Estimated by a model fitted to DFT

When vacancy-mediated C diffusion in AlAs (space group F-43m) (zinc-blende, on As's site, paired with a vacancy of As, charge -2) is calculated with ML-predicted r2SCAN, the diffusion barrier is 2.61 eV.